Estimates, from a fitted model

Columns: ML-estimated thermal conductivity [W m⁻¹ K⁻¹]; ML-estimated volume per atom [Å³/atom]; ML-estimated Vickers hardness [GPa]; ML-estimated enthalpy of formation from the elements [eV/atom]; ML-estimated highest phonon frequency [cm⁻¹]
Cs4SnCl6: 0.33 37 0.56 -2.0 200
BaIn2GeS6: 0.8 25 3.58 -1.1 410
Ba3GaClO4: 1.5 19.3 3.91 -2.9 660
LiY0.47Lu0.53F4: 4.2 11.8 2.62 -4.0 490
KAg5Te3: 0.21 26 0.57 -0.33 170
Dy2O5PdSr: 2.2 13.4 8.3 -3.0 690
CsAlAsH2O4F3: 1.4 13.8 2.61 -2.3 2000
SnRuSe4: 4.0 22 2.67 -0.45 270